Estimates, from a fitted model

For each compound: ML-estimated forbidden gap [electron volts]; ML-estimated formation enthalpy [eV/atom]
Ag₀.₃Cs₀.₇NiCl₃ 2.90, -1.4
Li2CaSiAg2S5 3.00, -1.1
LiZn2.7Cd0.3GaS5 3.50, -1.1
Cu₃AsSe₃ 1.43, -0.19
K₂NbCuTe₂.₈S₁.₂ 1.65, -0.8
CaCu₀.₁₂Li₁.₈₈GeSe₄ 2.21, -1.2
Rb2NaInCl6 4.65, -1.9
Ca₀.₅SrMg₀.₅ZnN₂ 2.07, -0.74
monoclinic FeSb₂Se₄Br (#12) 0.87, -0.36
KAl₀.₃₆Te₁.₆₄O₆ 2.22, -1.6
BaCsSbS₄ 2.74, -1.2
HgN₂Si 2.58, -0.42
GeH₂₂Cl₆O₁₀ 6.20, -1.0
monoclinic BiRbTe₂ (#14) 0.53, -0.60
ordered CuTe₀.₅S₁.₅ 1.32, -0.19
Cd₀.₀₅Mg₀.₉₅Cl₂ 7.16, -2.2
Ba₁.₆Sr₀.₄TiO₄ 4.59, -3.3
Cs₂Mo₀.₈W₀.₂Cl₆ 1.70, -1.7
V1.84Ce0.16Pb4Se6O21 3.16, -1.4
K0.94Cs0.06V4Na11O16 3.65, -2.3
Be0.11Zn0.89O 3.58, -1.9
Zn₁.₉₂Se₀.₁₃₅S₀.₇₆₅N₀.₁₈ 1.72, -0.50
CsZnBr₀.₇₆Cl₂.₂₄ 5.84, -1.8
Na₀.₉₈K₀.₀₂FeF₃ 4.63, -2.7
KCeGa4S8 2.66, -1.3
RbHg4In5S12 2.06, -0.63
InSnPSe 0.65, -0.39
Ta₂Mn₃Se₁₁ 0.81, -0.73
Rb₉Bi₁₃Te₇.₂S₁₆.₈ 0.91, -0.67
Eu2GeK4Se8Si 2.08, -1.4
CuZn2AlS4 3.21, -1.0
In₂SrSe₄ 2.38, -1.1